# A fitted model's guesses for materials that may not exist (not calculations)

[ML-r²SCAN] Al3Si in contact with a-Al2O3 (remark: a learned potential made the glass; this method failed a lab check): metal gate effective work function = 3.65 eV
[ML-r²SCAN] Ca3Ga in contact with a-HfO2 (remark: a learned potential made the glass; this method failed a lab check): metal gate effective work function = 3.22 eV
[ML-r²SCAN] crystalline Co3V in contact with a-HfO2 (remark: a learned potential made the glass; this method failed a lab check): metal gate effective work function = 4.27 eV
[ML-r²SCAN] GaW in contact with a-Al2O3 (remark: a learned potential made the glass; this method failed a lab check): metal gate effective work function = 4.11 eV
[ML-r²SCAN] crystalline RuTiC2 in contact with a-HfO2 (remark: a learned potential made the glass; this method failed a lab check): metal gate effective work function = 4.62 eV
[ML-r²SCAN] Tc3Ti on amorphous SiO2 (remark: a learned potential made the glass; this method failed a lab check): metal gate effective work function = 4.08 eV
[ML-r²SCAN] SnSr in contact with a-SiO2 (remark: a learned potential made the glass; this method failed a lab check): metal gate effective work function = 2.94 eV
[ML-r²SCAN] In3Sn in contact with a-Al2O3 (remark: a learned potential made the glass; this method failed a lab check): metal gate effective work function = 3.99 eV
[ML-r²SCAN] crystalline Ta3Ru on amorphous HfSiO4 (remark: a learned potential made the glass; this method failed a lab check): metal gate effective work function = 4.22 eV
[ML-r²SCAN] Ti3Ga in contact with a-HfO2 (remark: a learned potential made the glass; this method failed a lab check): metal gate effective work function = 3.60 eV
[ML-r²SCAN] largely disordered CdSc in contact with a-HfO2, with 7 O/nm² at the interface (remark: a learned potential made the glass; this method failed a lab check): metal gate effective work function = 3.55 eV
[ML-r²SCAN] Cd3Ti in contact with a-SiO2 (remark: a learned potential made the glass; this method failed a lab check): metal gate effective work function = 3.72 eV
[ML-r²SCAN] crystalline MoTiSb2 in contact with a-ZrO2 (remark: a learned potential made the glass; this method failed a lab check): metal gate effective work function = 4.08 eV
[ML-r²SCAN] crystalline Mo3Sc in contact with a-ZrO2, with 2 O/nm² at the interface (remark: a learned potential made the glass; this method failed a lab check): metal gate effective work function = 3.67 eV
[ML-r²SCAN] crystalline BePb in contact with a-ZrO2, with 7 O/nm² at the interface (remark: a learned potential made the glass; this method failed a lab check): metal gate effective work function = 4.06 eV
[ML-r²SCAN] Os3Nb in contact with a-HfSiO4 (remark: a learned potential made the glass; this method failed a lab check): metal gate effective work function = 4.43 eV
[ML-r²SCAN] Au3Cr in contact with a-HfO2 (remark: a learned potential made the glass; this method failed a lab check): metal gate effective work function = 4.39 eV
[ML-r²SCAN] NbSi in contact with a-HfO2 (remark: a learned potential made the glass; this method failed a lab check): metal gate effective work function = 3.94 eV
[ML-r²SCAN] crystalline Ta in contact with a-HfSiO4 (remark: a learned potential made the glass; this method failed a lab check): metal gate effective work function = 4.08 eV
[ML-r²SCAN] MgY in contact with a-SiO2 (remark: a learned potential made the glass; this method failed a lab check): metal gate effective work function = 3.26 eV
[ML-r²SCAN] crystalline Au3Ni in contact with a-Al2O3, with 2 O/nm² at the interface (remark: a learned potential made the glass; this method failed a lab check): metal gate effective work function = 5.83 eV
[ML-r²SCAN] crystalline Mo3ZrN4 in contact with a-HfSiO4, with 7 O/nm² at the interface (remark: a learned potential made the glass; this method failed a lab check): metal gate effective work function = 5.21 eV
[ML-r²SCAN] Mo3Zr in contact with a-Al2O3 (remark: a learned potential made the glass; this method failed a lab check): metal gate effective work function = 3.82 eV
[ML-r²SCAN] crystalline Ta3ZrC4 in contact with a-HfO2, with 7 O/nm² at the interface (remark: a learned potential made the glass; this method failed a lab check): metal gate effective work function = 3.83 eV
[ML-r²SCAN] crystalline MoAlN2 on amorphous ZrO2 (remark: a learned potential made the glass; this method failed a lab check): metal gate effective work function = 3.65 eV
[ML-r²SCAN] crystalline Pt3Au in contact with a-SiO2 (remark: a learned potential made the glass; this method failed a lab check): metal gate effective work function = 5.33 eV
[ML-r²SCAN] crystalline Pt3Nb in contact with a-Al2O3 (remark: a learned potential made the glass; this method failed a lab check): metal gate effective work function = 4.97 eV
[ML-r²SCAN] Os3Mg on amorphous HfO2 (remark: a learned potential made the glass; this method failed a lab check): metal gate effective work function = 3.59 eV
[ML-r²SCAN] Pt3Be in contact with a-HfO2, with 2 O/nm² at the interface (remark: a learned potential made the glass; this method failed a lab check): metal gate effective work function = 5.22 eV
[ML-r²SCAN] crystalline HfSc in contact with a-Al2O3, with 4.5 O/nm² at the interface (remark: a learned potential made the glass; this method failed a lab check): metal gate effective work function = 3.32 eV
[ML-r²SCAN] SnSc in contact with a-SiO2 (remark: a learned potential made the glass; this method failed a lab check): metal gate effective work function = 3.74 eV
[ML-r²SCAN] Ca3Mo in contact with a-ZrO2 (remark: a learned potential made the glass; this method failed a lab check): metal gate effective work function = 3.55 eV